Approximate values: calculated results with some random noise added.

According to approximate DFT-r2SCAN, the upper bound on the migration barrier (in all three dimensions) for Cr migration by the vacancy mechanism in NiSi (Pnma, orthorhombic, on Ni's site, paired with a vacancy of Ni) equals about 2.39 eV.
When K_i migration in orthorhombic YF3 (+1 charge state) is treated with approximate DFT-r2SCAN, the upper bound on the migration barrier (in all three dimensions) is about 1.60 eV.
We report the approximate DFT-r2SCAN upper bound on the migration barrier (in all three dimensions) for B migration by the interstitial mechanism in Co (P63/mmc, hcp) as 1.07 eV.
Method: approximate DFT-r2SCAN; property: upper bound on the migration barrier (in all three dimensions); structure: S migration by the vacancy mechanism in Ga2O3 (C2/m, β-phase, on O's site, paired with a vacancy of O, charge +2); value: 3.15 eV.
Question: For Mg_i migration in ordered zinc-blende In0.5Ga0.5As (+2 charge state), what is the upper bound on the migration barrier (in all three dimensions) in approximate DFT-r2SCAN? Answer: about 0.7 eV.
Going by approximate DFT-r2SCAN, the upper bound on the migration barrier (in all three dimensions) for migration of the F_O–V_O pair in β-Ga2O3 (+3 charge state) (remark: The guest and the vacancy have formal charges of one sign, so they may repel, and be kept together only by the definition) should be about 3.22 eV.
Applied to interstitial vanadium diffusion in α-quartz SiO2 (+2 charge state, unpaired electrons: 3), approximate DFT-r2SCAN gives the upper bound on the migration barrier (in all three dimensions) as 1.41 eV.
In the case of Ag_i migration in AlN (+1 charge state), the upper bound on the migration barrier (in all three dimensions) from approximate DFT-r2SCAN is 1.87 eV.
The approximate DFT-r2SCAN upper bound on the migration barrier (in all three dimensions) for Ta migration by the interstitial mechanism in InGaAs2 (P-4m2, ordered zinc-blende, charge +2, unpaired electrons: 1) (remark: The search reached its limit of time before it had tried every likely hop, so a lower path is likelier than usual) is 1.10 eV.
The approximate DFT-r2SCAN prediction for the upper bound on the migration barrier (in all three dimensions) of Ge_i migration in ordered crystalline InGaZnO4 (+2 charge state) is about 3.90 eV.
In this work, the upper bound on the migration barrier (in all three dimensions) for Al_i migration in β-Ga2O3 (+3 charge state) at the approximate DFT-r2SCAN level is about 1.01 eV.
